Surrogate-model predictions

Q: What does surrogate r2SCAN+rVV10 give for hexagonal ZnO (10-10) covered by tetragonal Fe2B (101) (remark: this method failed a lab check: work of separation)?
A: The interface separation energy is 1.67 J/m^2.

Task: estimate the surrogate r2SCAN+rVV10 result for orthorhombic SiS2 (010) covered by rhombohedral LaAlO3 (01-12).
Answer: interface separation energy 0.32 J/m^2

Task: estimate the surrogate r2SCAN+rVV10 result for cubic PtAl (110) covered by MAX-phase Zr2InN (10-10).
Answer: interface separation energy 2.49 J/m^2

Task: estimate the surrogate r2SCAN+rVV10 result for tetragonal Ta2B (101) covered by orthorhombic Co2Si (101).
Answer: interface separation energy 5.36 J/m^2

Q: What does surrogate r2SCAN+rVV10 give for hexagonal Hf (0001) covered by trigonal Ni2In3 (10-10)?
A: The interface separation energy is 3.71 J/m^2.

Q: What does surrogate r2SCAN+rVV10 give for orthorhombic perovskite SrRuO3 (010) covered by rhombohedral LaCuO3 (01-12)?
A: The interface separation energy is 3.52 J/m^2.

Q: What does surrogate r2SCAN+rVV10 give for Fd-3m YNi2(100) on Pm-3m LaSn3(100)?
A: The interface separation energy is 2.79 J/m^2.

Task: estimate the surrogate r2SCAN+rVV10 result for I41/amd ThCl4(100) on Fm-3m BaF2(111).
Answer: interface separation energy 0.16 J/m^2